a-ZrGeAsSe (atomic ratio Zr:Ge:As:Se = 29:3:10:58)
functional: ML-r2SCAN+rVV10
remark: a learned potential made the glass
ΔE_form: -1.02 eV/atom

monoclinic Sr₆Ag₂Au in P2₁/c
functional: ML-r2SCAN
plasma frequency: 2.01 eV

a-SiO₂/phosphorus oxide/a-HfO₂ heterostructure with an interlayer cation sheet density of 3.6×10¹⁴ cm⁻²
functional: ML-r2SCAN
remark: a learned potential made the glass; this method failed a lab check; the HfO2 is largely crystalline
ΔV_th: -0.478 V

monoclinic Rb₂SrNpTe₄ in P2/m
functional: ML-r2SCAN+rVV10
effective mass of a hole (m*_h): 1.10 m_e

fluorite-type AuGa₂ (210) surface
functional: ML-r2SCAN
WF: 4.46 eV

orthorhombic CsLaGe in Pnma
functional: ML-r2SCAN+rVV10
compression modulus: 21.8 GPa

monoclinic BaCuInTe₃ in C2/m
functional: ML-r2SCAN+rVV10
compression modulus: 34.1 GPa

tetragonal Na₂ZnSnS₄ (101) surface
functional: ML-r2SCAN
surface energy σ: 0.39 J m-2